These calculated values have been blurred a little, so none is exact

With approximate HSE06 hybrid DFT, we obtain for a Ca–P defect pair (Ca(Ga)–P(N)) in wurtzite GaN (space group P63mc) (remark: Ca_Ga–P_N(+5) can rearrange into a lower defect; Ca_Ga–P_N(+5) may not be converged; Ca_Ga–P_N can rearrange into a lower defect) a binding energy (positive if they attract) (Fermi level at the valence band's top) of 3.18 eV. Calculations on a Zr–K defect pair (Zr(Si)–K(i)) in alpha-quartz SiO2 (space group P3221) with approximate HSE06 hybrid DFT (remark: the host may rearrange around Zr_Si–K_i(-1); Zr_Si–K_i(-1) may not be converged; the host may rearrange around K_i(-1)) yield a binding energy (positive if they attract) (Zr_Si(0) + K_i(-1) → Zr_Si–K_i(-1)) of 0.74 eV. With approximate HSE06 hybrid DFT, we obtain for a B–S defect pair (B(Si)–S(C)) in 4H-SiC a binding energy (positive if they attract) (between neutral defects) of 3.93 eV. With approximate HSE06 hybrid DFT, we obtain for a C–Ta defect pair (C(O)–Ta(Hf)) in HfZrO4 (space group Pc) (atomically ordered alloy) (remark: the host may rearrange around C_O–Ta_Hf(+7); C_O–Ta_Hf(+7) may not be converged) a transition level above valence band (+7/+3) of 2.6 eV. Calculations on a F–Si defect pair (F(O)–Si(Hf)) in m-HfO2 with approximate HSE06 hybrid DFT (remark: some electrons of Si_Hf(-2) may be the host's own) yield a binding energy (positive if they attract) (F_O(+1) + Si_Hf(-2) → F_O–Si_Hf(-1)) of 0.09 eV. Calculations on P(i) migration in hexagonal La2O3 (q=+5) with approximate r2SCAN meta-GGA (remark: The lowest form's or the saddle's largest moves, in the smaller cell and then in HSE06, add up to over 0.8 Å, so HSE06's value is less sure) yield a migration barrier (within the (0 0 1) plane) of 2.38 eV. With approximate HSE06 hybrid DFT, we obtain for Ge(i) migration in zinc-blende BN (q=+2) a migration barrier (in all three dimensions) of 4.87 eV. With approximate HSE06 hybrid DFT, we obtain for a Si–Ti defect pair (Si(Ga)–Ti(Ga)) in beta-Ga2O3 a binding energy (positive if they attract) (Fermi level at the host's own trapped hole's level) of -0.35 eV.